Predictions of a model fitted to DFT

Formula, Space group, Theory, ω_max [1/cm]
CsSi2BO6, C2/c, ML-r²SCAN, 1252